Estimates for ideal, clean interfaces

## trigonal Ta2C(10-10) grown on cubic Co2MnSi(111)
ML-estimated r²SCAN+rVV10 results
ideal work of separation: 5.2 J/m²

## hexagonal LiPd(10-11) grown on hexagonal PdTe(0001)
ML-estimated r²SCAN+rVV10 results
ideal work of separation: 2.3 J/m²

## Pd(001) on NiGe(210) (MnP structure)
ML-estimated r²SCAN+rVV10 results
remark: this method has passed no lab check, and failed one on pairs that react
ideal work of separation: 3.5 J/m²

## NaCl-type InTe(111) grown on orthorhombic SrZnO2(001)
ML-estimated r²SCAN+rVV10 results
remark: this method failed a lab check: work of separation
ideal work of separation: 0.8 J/m²

## Pnma Cr3C2(001) on P-3m1 CaZn2As2(0001)
ML-estimated r²SCAN+rVV10 results
remark: this method failed a lab check: work of separation
ideal work of separation: 2.2 J/m²

## P-3m1 Ni2In3(10-10) on P6/mmm LaCu2(10-11)
ML-estimated r²SCAN+rVV10 results
ideal work of separation: 2.4 J/m²

## trigonal PtSe2(0001) grown on monoclinic ZnSiO3(010)
ML-estimated r²SCAN+rVV10 results
remark: this method failed a lab check: work of separation
ideal work of separation: 0.3 J/m²

## hexagonal Si3N4(0001) grown on trigonal Er2O2Se(0001)
ML-estimated r²SCAN+rVV10 results
ideal work of separation: 3.3 J/m²